Output of a DFT surrogate (not simulated directly)

With ML-r2SCAN and r2SCAN+rVV10, we obtain for HfBa2Se4 [I4/mmm] a static dielectric constant of 34.8.
With ML-r2SCAN with HSE06 band edges, we obtain for the Pd/diamond(100) metal-semiconductor junction (remark: this method failed a lab check) an electron barrier of 4.22 eV.
Calculations on the (10-12) surface of BaSrMn2S6 [P63/mmc] (from the bulk band edges) with ML-HSE06 yield an ionization potential of 5.66 eV.
With ML-r2SCAN with hybrid band edges, we obtain for SiZnO3 on a GaN substrate (remark: a learned potential made the glass; this method failed a lab check) an electron barrier of 1.89 eV.
Calculations on V2MgSrSb2O12 [P-31c] with ML-r²SCAN yield a formation energy of -2.32 eV/atom.
Calculations on Co4Cu2Se7S [Pmn21] with ML-HSE06 yield a predicted band gap of 0.00 eV.
With ML-r2SCAN+rVV10, we obtain for Cu3Au(111)/1L ZrNCl a unrelaxed work of separation of 0.35 J/m².
Calculations on Se2O2Sb2Br2 [P21/c] with ML-r2SCAN+rVV10 yield a shear modulus of 10.5 GPa.
With ML-r²SCAN, we obtain for Zn2Ca2SrSi2 [R-3m] a plasma frequency of 2.35 eV.
With ML-DD-RSH-CAM, we obtain for a vacancy on the oxygen sublattice in NZP-type SrZr4P6O24 (remark: further charges may be stable) a transition level above valence band (0/-1) of 7.59 eV.
With ML-r2SCAN with HSE06's shift, we obtain for non-crystalline boron silicon oxynitride (B0.67Si0.33O0.103N1.041) (remark: a learned potential made the glass; this method failed a lab check) a predicted Tauc gap of 4.31 eV.
Calculations on P on As's site in Sc2AsP [I-42d] (in the growth that favours it most) with ML-r2SCAN+rVV10 with HSE06 band edges (remark: further charges may be stable) yield a formation energy with Fermi level in mid gap of 0.02 eV.